1. trigonal Sr$_{2}$AsP (space group P3m1): ML-r2SCAN+rVV10 electron mass (along c) 0.130 m_e
2. HgAg2SeBr2 (space group P21): ML-r2SCAN+rVV10 electron mass (along c) 0.29 m_e
3. orthorhombic CaZn$_{2}$Sb$_{2}$ (space group Pnma): ML-r²SCAN electron mass (along c) 0.83 m_e
4. CsSn2(AsO4)3 (space group R-3c): ML-r²SCAN electron mass (along c) 0.35 m_e
5. N28H32NiO9 (space group C2): ML-r2SCAN+rVV10 electron mass (along c) 12.1 m_e
6. rhombohedral KPd$_{2}$S$_{3}$ (space group R$\bar{3}$m): ML-r2SCAN+rVV10 electron mass (along c) 1.10 m_e
7. monoclinic CsCaAlH$_{6}$ (space group Cc): ML-r²SCAN electron mass (along c) 0.59 m_e
8. MgMnO2 (space group Pna21): ML-r2SCAN+U electron mass (along c) 0.38 m_e
9. monoclinic C$_{19}$H$_{13}$BrO (space group Cm): ML-r2SCAN+rVV10 electron mass (along c) 5.0 m_e
10. Rb2TiI5Cl (space group I4mm, no. 107): ML-r2SCAN+rVV10 electron mass (along c) 3.2 m_e
11. orthorhombic CoReF$_{4}$ (space group Cmmm): ML-r2SCAN+U electron mass (along c) 3.3 m_e
12. trigonal Ca$_{3}$U$_{2}$InO$_{9}$ (space group P$\bar{3}$m1): ML-r2SCAN+U electron mass (along c) 8.9 m_e
13. La3NaGeS7 (space group P63): ML-r²SCAN electron mass (along c) 0.74 m_e
14. tetragonal Rb$_{2}$WOCl$_{5}$ (space group I4mm): ML-r2SCAN+U+rVV10 electron mass (along c) 4.3 m_e
15. hexagonal Rb$_{3}$Se$_{2}$As (space group P$\bar{6}$2m): ML-r2SCAN+rVV10 electron mass (along c) 0.200 m_e
16. monoclinic Fe$_{2}$PoBr$_{8}$ (space group C2/m): ML-r2SCAN+U+rVV10 electron mass (along c) 1.60 m_e